Source of all values: a machine-learned model estimating the named method's output, not calculations or measurements. Some random noise has been added.

ML-estimated HSE06 trap binding energy (last interstitial only, all species neutral, positive if trapped) for a single B interstitial held at a dopant-vacancy complex of composition B4V in silicon: 3.8 eV.
System: Na on Si(110) with S on the Si sublattice at the interface (remark: an idealized interface); functional: ML-estimated r2SCAN; segregation energy per atom (most stable interface position minus a position inside the semiconductor): about -2.73 eV.
Question: For an overlayer of Nb(110) on Ta2B(101) (CuAl2 structure) with N at an areal density of 3.4 nm^-2 at the buried interface (remark: this method has passed no lab check, and failed one on pairs that react), what is the work of separation (relaxed separated slabs minus the joined interface, per unit area, with the impurity on its preferred side) in ML-estimated r2SCAN+rVV10? Answer: 4.4 J/m2.
Modelling the Ta(110)/rhombohedral trifluoride-type AlF3(01-12) junction incorporating 4.2 atoms of S per square nanometre (remark: not checked against measurements) with ML-estimated r2SCAN, one finds that the relaxed work of adhesion is about 0.3 J/m².
Property: work of separation (relaxed separated slabs minus the joined interface, per unit area, with the impurity on its preferred side); system: Cd(0001) deposited over 12.7 atoms/nm² of P on Mo-ended cubic perovskite-type SrMoO3(001) (remark: this method has passed no lab check, and failed one on pairs that react); ML-estimated r2SCAN+rVV10 value: about 1.01 J/m².
ML-estimated HSE06 pair dissociation energy (energy needed to split the neutral pair into isolated neutral defects) for one O atom in place of a host As atom and Br at a site normally held by As in adjacent positions in the zinc-blende AlAs lattice: about 0.7 eV.
Based on ML-estimated HSE06, the pair stabilization energy (energy saved by combining two neutral defects into a neutral complex) for a pair of adjacent defects in bulk 2H-WSe2 comprising substitutional Fe on the W site and an interstitial Ru atom is estimated at 2.36 eV.
The entry for Ge containing an extra C atom between lattice sites attached to the In3V cluster records the ML-estimated HSE06 incremental binding energy (separate cluster and interstitial minus the combined complex, all neutral) as 4.0 eV.
Here the impurity-modified work of separation for Tl(0001) deposited over F at 0.43 monolayer coverage on Al-ended AlB2(0001) (aluminium diboride structure) (remark: this method has passed no lab check, and failed one on pairs that react) is given by ML-estimated r2SCAN+rVV10 as about 0.76 J/m2.
